Surrogate-model predictions

gallium(III) nitride (GaN), O<sub>N</sub>-Hf<sub>Ga</sub> by ML-predicted HSE06 -> pairing energy (positive if bound) for Hf<sub>Ga</sub><sup>1+</sup> + O<sub>N</sub><sup>1+</sup> + 2 e⁻ -> (Hf<sub>Ga</sub>-O<sub>N</sub>)<sup>0</sup> -0.25 eV
zircon-type ZrSiO<sub>4</sub>, V<sub>Zr</sub>-Ga<sub>O</sub> by estimated HSE06 (remark: shallow levels aren't counted) -> (3+/1+) thermodynamic transition level above the valence band edge 1.52 eV
monoclinic hafnium dioxide, Cu<sub>i</sub>-Be<sub>Hf</sub> by surrogate HSE06 -> pairing energy (positive if bound) for Be<sub>Hf</sub><sup>0</sup> + Cu<sub>i</sub><sup>2+</sup> -> (Be<sub>Hf</sub>-Cu<sub>i</sub>)<sup>2+</sup> 1.61 eV
rutile germanium oxide, Cu<sub>i</sub>-Si<sub>O</sub> by estimated HSE06 (remark: shallow levels aren't counted) -> (2+/1+) thermodynamic transition level above the valence band edge 1.72 eV
silicon nitride (Si<sub>3</sub>N<sub>4</sub>) (space group P6<sub>3</sub>/m), vacancy-mediated Te diffusion on the N sublattice, β-phase, -2 charge state by ML-predicted r2SCAN -> migration barrier 5.01 eV
zinc blende SiGe, O<sub>i</sub>-Mn<sub>i</sub>, an ordered alloy by surrogate HSE06 (remark: shallow levels aren't counted) -> (2+/1+) thermodynamic transition level above the valence band edge 0.11 eV
germanium (Ge), Zn<sub>Ge</sub>-C<sub>Ge</sub> by estimated HSE06 -> pairing energy (positive if bound) for Fermi energy at the conduction band edge 0.4 eV
diamond cubic Si (space group Fd-3m), O on Si's site next to interstitial Be by ML-estimated HSE06 (remark: shallow levels aren't counted) -> (2+/1+) thermodynamic transition level above the valence band edge 0.25 eV